Surrogate-model predictions

R-3 Mo3Te4(10-11) on P63/mmc Tc(10-10) | estimated r2SCAN+rVV10 | work of interfacial separation 2.07 J m-2
orthorhombic RuGa$_2$ (001)/hexagonal MoTe$_2$ (0001) interface | estimated r2SCAN+rVV10 | work of interfacial separation 0.79 J m-2
cubic HfRu (110)/cubic TiIr$_3$ (100) interface | estimated r2SCAN+rVV10 | work of interfacial separation 5.26 J m-2
tetragonal InBi (001)/NiAs-type RhTe (10$\bar{1}$0) interface | estimated r2SCAN+rVV10 | work of interfacial separation 0.39 J m-2
fcc Co (110)/cubic ZrN (100) interface | estimated r2SCAN+rVV10 | work of interfacial separation 2.68 J m-2
hexagonal Ta$_2$GaC (0001)/rhombohedral Bi$_2$Te$_2$S (0001) interface | estimated r2SCAN+rVV10 (remark: this method failed a lab check: work of separation) | work of interfacial separation 2.24 J m-2
Fd-3m LiGa(100) on P6/mmm AlB2(0001) | estimated r2SCAN+rVV10 | work of interfacial separation 1.99 J m-2
Bi (0001)/TiSi$_2$ (001) (C49 type) | estimated r2SCAN+rVV10 (remark: this method has passed no lab check, and failed one on pairs that react) | work of separation (WoS) 0.76 J m-2
monoclinic TaS$_3$ (10$\bar{1}$)/hexagonal MnAs (10$\bar{1}$1) interface | estimated r2SCAN+rVV10 | work of interfacial separation 0.71 J m-2
Cmcm La3TaO7(001) on Fm-3m SnTe(110) | estimated r2SCAN+rVV10 | work of interfacial separation 0.67 J m-2
Pm-3m SrHg(111) on Pm-3n V3Sb(110) | estimated r2SCAN+rVV10 | work of interfacial separation 2.43 J m-2
fcc Ag (110)/tetragonal ZnSnP$_2$ (110) interface | estimated r2SCAN+rVV10 (remark: this method failed a lab check: work of separation) | work of interfacial separation 1.47 J m-2
P63/m Ti3Se4(10-10) on Pm-3m YZn(110) | estimated r2SCAN+rVV10 | work of interfacial separation 1.93 J m-2
cubic LaMg (100)/tetragonal Mo$_2$B (001) interface | estimated r2SCAN+rVV10 | work of interfacial separation 3.34 J m-2
hexagonal LaGa$_2$ (0001)/hexagonal NbN (10$\bar{1}$1) interface | estimated r2SCAN+rVV10 | work of interfacial separation 2.73 J m-2
R-3m Ba3Nb2O8(0001) on P63mc AlN(10-10) | estimated r2SCAN+rVV10 | work of interfacial separation 1.74 J m-2
Im-3m K(111) on P-3m1 Tm2O2S(0001) | estimated r2SCAN+rVV10 (remark: this method failed a lab check: work of separation) | work of interfacial separation 0.82 J m-2
orthorhombic NiSi (001)/cubic HfN (100) interface | estimated r2SCAN+rVV10 | work of interfacial separation 2.54 J m-2
Im-3m Mo(111) on I-4 Ni3P(110) | estimated r2SCAN+rVV10 | work of interfacial separation 3.98 J m-2
Al (111)/SnO2-terminated cubic perovskite-type BaSnO$_3$ (001) | estimated r2SCAN+rVV10 (remark: this method failed a lab check: a work of adhesion's change between two substrates) | work of separation (WoS) 2.06 J m-2
P3_121 Se(10-10)/R-3m LiCoO2(0001) junction | estimated r2SCAN+rVV10 | work of interfacial separation 0.62 J m-2
marcasite-type NiSb$_2$ (010)/monoclinic ScNbO$_4$ (110) interface | estimated r2SCAN+rVV10 (remark: this method failed a lab check: work of separation) | work of interfacial separation 0.47 J m-2
double perovskite Ca$_3$WO$_6$ (001)/tetragonal AgAuF$_4$ (100) interface | estimated r2SCAN+rVV10 | work of interfacial separation 1.72 J m-2
Au(001) on ZnAl2O4(001) (spinel structure) | estimated r2SCAN+rVV10 (remark: this method failed a lab check: a work of adhesion's change between two substrates) | work of separation (WoS) 0.78 J m-2
cubic GaP (110)/rhombohedral Sr$_2$NI (11$\bar{2}$0) interface | estimated r2SCAN+rVV10 | work of interfacial separation 0.68 J m-2
cubic Nb$_3$Al$_2$C (110)/cubic Li$_2$Se (110) interface | estimated r2SCAN+rVV10 (remark: this method failed a lab check: work of separation) | work of interfacial separation 1.25 J m-2
L12 ScRh$_3$ (100)/tetragonal Cu$_2$ZnSnSe$_4$ (001) interface | estimated r2SCAN+rVV10 (remark: this method failed a lab check: work of separation) | work of interfacial separation 2.72 J m-2
CsCl-type NdCd (111)/hexagonal Li$_3$P (0001) interface | estimated r2SCAN+rVV10 (remark: this method failed a lab check: work of separation) | work of interfacial separation 1.14 J m-2
Pm-3m LaZn(100) on P-3m1 PtSe2(0001) | estimated r2SCAN+rVV10 | work of interfacial separation 1.93 J m-2
rock-salt ThP (100)/fcc Au (110) interface | estimated r2SCAN+rVV10 | work of interfacial separation 2.38 J m-2
tetragonal TaO$_2$ (110)/cubic Xe (111) interface | estimated r2SCAN+rVV10 (remark: this method failed a lab check: work of separation) | work of interfacial separation 0.29 J m-2
Pt$_3$Sn (111)/orthorhombic perovskite-type CaTiO$_3$ (001) | estimated r2SCAN+rVV10 (remark: this method failed a lab check: a work of adhesion's change between two substrates) | work of separation (WoS) 0.95 J m-2